Surrogate-model predictions

## Fd-3m NdPt2(110) on P42/mnm MoO2(100)
estimated r²SCAN+rVV10 results
ideal work of separation: 2.22 J m-2

## Be2C(111) on a cubic C(111) substrate
estimated r²SCAN+rVV10 results
ideal work of separation: 3.28 J m-2

## Pm-3m YPt3(110) on I4/mcm W5Si3(110)
estimated r²SCAN+rVV10 results
ideal work of separation: 4.65 J m-2

## NbTe4(100) on a NaLuS2(0001) substrate
estimated r²SCAN+rVV10 results
remark: this method failed a lab check: work of separation
ideal work of separation: 0.36 J m-2

## P63/mmc Hf(0001) on Im-3m Nb(111)
estimated r²SCAN+rVV10 results
ideal work of separation: 3.91 J m-2

## Cu(111) on a Ba2Bi2O5(10-1) substrate
estimated r²SCAN+rVV10 results
remark: this method failed a lab check: work of separation
ideal work of separation: 0.76 J m-2

## LaPd3(111) on a Ni3Sn4(001) substrate
estimated r²SCAN+rVV10 results
ideal work of separation: 2.19 J m-2

## TaN-terminated Ta2N(−12−11)–Ni(111) interface
estimated r²SCAN+rVV10 results
remark: this method has passed no lab check, and failed one on pairs that react
ideal work of separation: 4.43 J m-2